SbSiTe3 [R-3], point defect F_Te
functional: ML-r²SCAN+rVV10 with HSE06 band edges
remark: further charges may be stable
(-/0) CTL above the VBM: 0.50 eV

interface of Al0.875Ga0.125P0.6875Sb0.3125 with AlP0.625As0.375, coherently strained to (001)-oriented GaP
functional: ML-HSE06 + SOC
remark: this method failed a lab check
ΔE_c (AlAs0.375P0.625 relative to Al0.875Ga0.125P0.6875Sb0.3125): 0.04 eV

TiGe [Pnma], germanium diffusing interstitially, path: the easiest
functional: ML-r²SCAN on a learned potential's paths
activation energy for migration: 0.42 eV

amorphous BaSiNbOxNy (Ba:Si:Nb = 49:35:16, O:N = 18:82)
functional: ML-r²SCAN+rVV10
remark: a learned potential made the glass
energy of formation ΔE_f: -1.68 eV per atom

Al6Ga2Ce [C2/m]
functional: ML-DFT-r2SCAN
Drude plasma energy ħΩ_p: 4.86 eV

Si(110)–ZrB12 interface
functional: ML-r²SCAN with HSE06 band edges
remark: this method failed a lab check
φ_Bn: 0.43 eV

Ga6Cr4Tl6Sb2O21(11-20) surface [P-3m1], from the bulk band edges
functional: ML-DFT-r2SCAN
ionization energy: 4.94 eV

bilayer Bi2TeSe2
functional: ML-r²SCAN+rVV10
remark: this method failed a lab check
separation energy per unit area: 0.291 J m⁻²

Fr4TcO5 [I4], neutral O vacancy, O-rich
functional: ML-DFT-r2SCAN
energy of formation: 3.18 eV

germanium diselenide (GeSe2) [Fdd2], point defect Al_Ge
functional: ML-DFT-HSE06
remark: further charges may be stable
(-/0) CTL above the VBM: 0.55 eV

In2CuHf [P4/mmm]
functional: ML-DFT-HSE06
estimated electronic band gap: 0.00 eV

NaSr2AlF8 [Cmmm]
functional: ML-DFT-r2SCAN
m_h*: 10.7 mₑ